Values estimated by a neural network for real and hypothetical materials

When a (100) slab of PdFe4 (I4/mmm) is calculated with ML-PBEsol, the vacuum work function is 4.28 eV.

We ran ML-r2SCAN on a (101) slab of GaCdCuS3 (C2221) and found that its E_vac − E_VBM is 5.44 eV.

When AgK2CsBr4 (Cmcm) is calculated with ML-r²SCAN+rVV10, the electron effective mass is 0.42 mₑ.

When non-crystalline Si-B-Al-O (cation ratio Si:B:Al = 80:10:10) is calculated with ML-r2SCAN (remark: a learned potential made the glass), the static relative permittivity is 3.93.

We ran ML-r²SCAN+rVV10 with HSE06 band edges on P21/c Ba3As14(010) on Fm-3m CeO2(110) and found that its Ev(Ba3As14) - Ev(CeO2) is 1.95 eV.

We ran ML-r2SCAN on Mo3W on amorphous Al2O3 (remark: a learned potential made the glass; this method failed a lab check) and found that its effective metal work function is 3.97 eV.

When YAl2Bi2Rh4 (R3) is calculated with ML-r²SCAN+rVV10, the estimated band-gap energy is 0.00 eV.

When a (0001) slab of Hg2V6Ta3C16 (R-3m) is calculated with ML-r2SCAN, the E_ads(F) from r2SCAN is 0.50 eV.

We ran ML-r2SCAN on SnPt2CaH (F-43m) and found that its bulk modulus B is 107 GPa.

When amorphous Co70Ta22P8 is calculated with ML-r2SCAN (remark: a learned potential made the glass; the modulus is about 15% above a fully relaxed glass's), the E-modulus is 175 GPa.

When iron in silver at 600 K is calculated with ML-r2SCAN, the Gibbs free energy of grain boundary segregation is -0.10 eV.

We ran ML-r²SCAN with HSE06 band edges on the AlGaSb2 (001)–Nb3Pb interface (remark: this method failed a lab check) and found that its Schottky barrier to the conduction band is 0.52 eV.

We ran ML-r2SCAN on VHfAlO6 (P312) (remark: without LO-TO splitting) and found that its highest-frequency Γ mode without LO–TO splitting is 788 cm^-1.

We ran ML-r2SCAN on Ni8O7(O2) (P4/mmm) and found that its estimated band-gap energy is 0.00 eV.

When amorphous Si77Y23 oxynitride with 50% N is calculated with ML-r²SCAN+rVV10 (remark: a learned potential made the glass), the mass density ρm is 3.44 g/cm3.

We ran ML-rev-vdW-DF2 on InSiTe3 (P-31m) and found that its estimated band-gap energy is 0.26 eV.

We ran ML-r2SCAN on non-crystalline Te-Se-Ge (36 at.% Se and 26 at.% Ge, balance Te) (remark: a learned potential made the glass) and found that its static relative permittivity is 14.6.

We ran ML-r²SCAN+rVV10 on a (110) slab of Pb4CaSe5 (I4/mmm) and found that its E_vac − E_VBM is 4.67 eV.

We ran ML-r2SCAN on Ga2BiYS6 (Pmc21) and found that its bulk modulus B is 32.4 GPa.

We ran ML-r2SCAN on amorphous Zr48Ta52 (remark: a learned potential made the glass; the modulus is about 15% above a fully relaxed glass's) and found that its E-modulus is 86 GPa.

When the β-Ga2O3 (100)–Pd2Ga interface is calculated with ML-r2SCAN, the interfacial energy is 1.72 J/m2.

We ran ML-r2SCAN on Ni5Ho2B4 (C2/m) and found that its ρ(300 K) is 47 uOhm cm.

We ran ML-r2SCAN on Er2Sc2Co9GePt (P4/mmm) (remark: 4f levels left out) and found that its estimated band-gap energy is 0.00 eV.

We ran ML-r²SCAN with hybrid band edges on amorphous Nd0.6Ga0.4O0.91N0.39 on 3C-SiC (remark: a learned potential made the glass; this method failed a lab check; 4f levels left out) and found that its conduction band discontinuity (barrier for electrons) is 1.54 eV.

We ran ML-r²SCAN+rVV10 on amorphous Si68C32 at 2.487 g/cm³ (remark: a learned potential made the glass) and found that its E-modulus is 168 GPa.

When non-crystalline Se-Ge-Sb (38 at.% Ge and 5 at.% Sb, balance Se) is calculated with ML-r²SCAN+D3 (remark: a learned potential made the glass), the per-atom formation energy is -0.16 eV atom⁻¹.

When ML GaSe contacted by Re (0001) is calculated with ML-r²SCAN+rVV10 with HSE06 band edges (remark: this method failed a lab check), the Schottky barrier to the conduction band is 0.74 eV.

We ran ML-r2SCAN on Ga7YAs8 (F-43m) and found that its clamped-ion permittivity ε∞ computed with the r2SCAN functional is 12.2.

When AlZn2CuSe4 (Cm) is calculated with ML-r²SCAN and HSE06, the static dielectric constant ε0 is 8.9.

When Ni2CuZnSr2O6 (C2/c) is calculated with ML-r²SCAN+U and HSE06, the ion-clamped dielectric constant is 4.25.

When the Te3SeO8 (001) (P-1)/ZnGa2O4 (110) (Fd-3m) interface is calculated with ML-r²SCAN+rVV10 (remark: this method failed a lab check), the interfacial work of separation is 0.70 J/m2.

When non-crystalline IGTO (Sn:In:Ga = 84:9:7) is calculated with ML-r²SCAN+rVV10 (remark: a learned potential made the glass), the energy of formation ΔEf is -1.75 eV atom⁻¹.